{"formula": "BaN2Si2", "sg": "#139", "xc": "ML-r2SCAN meta-GGA", "resistivity at 300 K [μΩ cm]": 36.5}
{"formula": "Sm3Ga2Ir2RuAu", "sg": "#194", "xc": "ML-r2SCAN meta-GGA", "resistivity at 300 K [μΩ cm]": 75}